RbTcO4 (I41/a) (at 300 K) was studied in ML-r²SCAN, where its specific-heat-weighted anharmonic phonon linewidth in percent of frequency equals 6.49.

Within ML-r²SCAN+U, F6 Ni1 Sn1 (R-3) (at 300 kelvin) is found to have a specific-heat-weighted anharmonic phonon linewidth in percent of frequency of 2.31.

Within ML-r²SCAN, SrAlF5 (P21/c) (at 300 K) is found to have a specific-heat-weighted anharmonic phonon linewidth in percent of frequency of 3.83.

Cu2SiTeS2 (Imm2) (at 300 K) was studied in ML-r²SCAN, where its specific-heat-weighted anharmonic phonon linewidth in percent of frequency equals 3.06.

K4 O4 Zr1 (P4₂/nmc) (at 300 kelvin) was studied in ML-r²SCAN+rVV10, where its specific-heat-weighted anharmonic phonon linewidth in percent of frequency equals 5.23.

As1 F6 V1 (P-1) (at 300 kelvin) was studied in ML-r²SCAN, where its specific-heat-weighted anharmonic phonon linewidth in percent of frequency equals 5.67.

Within ML-r²SCAN, Nd2Si2O7 (Fd-3m) (at 300 K) is found to have a specific-heat-weighted anharmonic phonon linewidth in percent of frequency of 2.86.

Cd2GeO4 (P3) (at 300 K) was studied in ML-r²SCAN, where its specific-heat-weighted anharmonic phonon linewidth in percent of frequency equals 3.73.